Approximate values from a learned model for known or invented materials (not first-principles results)

* FeKSb<sub>2</sub>O<sub>7</sub> (P-1): ML-r2SCAN + spin-orbit coupling conduction band spin splitting parameter α<sub>c</sub> 0.0000 eV Å
* In<sub>2</sub>Zr<sub>3</sub>Mg<sub>3</sub>Te<sub>3</sub>Se<sub>11</sub> (C222): ML-r2SCAN + spin-orbit coupling conduction band spin splitting parameter α<sub>c</sub> 0.0947 eV Å
* UBa<sub>2</sub>O<sub>2</sub>N<sub>2</sub> (I4/mmm): ML-r2SCAN + spin-orbit coupling conduction band spin splitting parameter α<sub>c</sub> 0.0000 eV Å
* CaH2At2 (C2/m): ML-r2SCAN + spin-orbit coupling conduction band spin splitting parameter α<sub>c</sub> 0.0000 eV Å
* AuRb<sub>5</sub>F<sub>4</sub> (Cm): ML-r2SCAN + spin-orbit coupling conduction band spin splitting parameter α<sub>c</sub> 0.1432 eV Å
* BaO<sub>3</sub> (P2<sub>1</sub>2<sub>1</sub>2): ML-r2SCAN + spin-orbit coupling conduction band spin splitting parameter α<sub>c</sub> 0.0723 eV Å
* AlIBr<sub>3</sub>Cl<sub>3</sub> (Pc): ML-r2SCAN + spin-orbit coupling conduction band spin splitting parameter α<sub>c</sub> 0.1859 eV Å
* GaCaAgF<sub>6</sub> (P-3m1): ML-r2SCAN + spin-orbit coupling conduction band spin splitting parameter α<sub>c</sub> 0.0000 eV Å
* K2SnTeO6 (P-31c): ML-r2SCAN + spin-orbit coupling conduction band spin splitting parameter α<sub>c</sub> 0.0000 eV Å
* lanthanum(III) fluoride (P2<sub>1</sub>/c): ML-r2SCAN + spin-orbit coupling conduction band spin splitting parameter α<sub>c</sub> 0.0000 eV Å
* Ca5As3O12Cl (P63/m): ML-r2SCAN + spin-orbit coupling conduction band spin splitting parameter α<sub>c</sub> 0.0000 eV Å
* UCu<sub>2</sub>Rb<sub>2</sub>S<sub>4</sub> (C2/m): ML-r2SCAN + spin-orbit coupling conduction band spin splitting parameter α<sub>c</sub> 0.0000 eV Å
* BeLi<sub>4</sub>Sr<sub>4</sub>K<sub>6</sub>Cl<sub>20</sub> (I4/mmm): ML-r2SCAN + spin-orbit coupling conduction band spin splitting parameter α<sub>c</sub> 0.0000 eV Å
* K2SrAs2O6 (P-3m1): ML-r2SCAN + spin-orbit coupling conduction band spin splitting parameter α<sub>c</sub> 0.0000 eV Å
* C<sub>12</sub>I<sub>11</sub>Cl<sub>2</sub>HgNO<sub>3</sub> (P-1): ML-r2SCAN + spin-orbit coupling conduction band spin splitting parameter α<sub>c</sub> 0.0000 eV Å
* Mn(SeO4)2 (C2/m): ML-r2SCAN + spin-orbit coupling conduction band spin splitting parameter α<sub>c</sub> 0.0000 eV Å
* RaS<sub>2</sub> (I4<sub>1</sub>md): ML-r2SCAN + spin-orbit coupling conduction band spin splitting parameter α<sub>c</sub> 0.1043 eV Å
* Cs2RbAcBr6 (C2/m): ML-r2SCAN + spin-orbit coupling conduction band spin splitting parameter α<sub>c</sub> 0.0000 eV Å
* SrBeTl2ZnCl8 (R-3): ML-r2SCAN + spin-orbit coupling conduction band spin splitting parameter α<sub>c</sub> 0.0000 eV Å
* Na2ScF5 (sodium scandium fluoride) (P4/mmm): ML-r2SCAN + spin-orbit coupling conduction band spin splitting parameter α<sub>c</sub> 0.0000 eV Å
* C<sub>2</sub>H<sub>8</sub>ClN (P3<sub>1</sub>21): ML-r2SCAN + spin-orbit coupling conduction band spin splitting parameter α<sub>c</sub> 0.0653 eV Å
* RbLiY2O4 (Cmcm): ML-r2SCAN + spin-orbit coupling conduction band spin splitting parameter α<sub>c</sub> 0.0000 eV Å
* AsXe<sub>2</sub>F<sub>9</sub> (Cc): ML-r2SCAN + spin-orbit coupling conduction band spin splitting parameter α<sub>c</sub> 0.1102 eV Å
* Al<sub>4</sub>SrSe<sub>7</sub> (Pmn2<sub>1</sub>): ML-r2SCAN + spin-orbit coupling conduction band spin splitting parameter α<sub>c</sub> 0.0698 eV Å
* C<sub>2</sub>H<sub>3</sub>KS<sub>3</sub> (P2<sub>1</sub>/c): ML-r2SCAN + spin-orbit coupling conduction band spin splitting parameter α<sub>c</sub> 0.0000 eV Å
* AuKN<sub>2</sub> (P4/mmm): ML-r2SCAN + spin-orbit coupling conduction band spin splitting parameter α<sub>c</sub> 0.0000 eV Å
* Lu<sub>2</sub>LiRbS<sub>4</sub> (Cmcm): ML-r2SCAN + spin-orbit coupling conduction band spin splitting parameter α<sub>c</sub> 0.0000 eV Å
* BiGa<sub>4</sub>Al<sub>3</sub>As<sub>8</sub> (R3m): ML-r2SCAN + spin-orbit coupling conduction band spin splitting parameter α<sub>c</sub> 0.2211 eV Å
* GaGeF<sub>5</sub> (C2/c): ML-r2SCAN + spin-orbit coupling conduction band spin splitting parameter α<sub>c</sub> 0.0000 eV Å
* CsTlHgBr4 (P21/m): ML-r2SCAN + spin-orbit coupling conduction band spin splitting parameter α<sub>c</sub> 0.0000 eV Å
* CdMgBr<sub>4</sub> (R-3m): ML-r2SCAN + spin-orbit coupling conduction band spin splitting parameter α<sub>c</sub> 0.0000 eV Å
* lead(II) perrhenate (P31m): ML-r2SCAN + spin-orbit coupling conduction band spin splitting parameter α<sub>c</sub> 0.1876 eV Å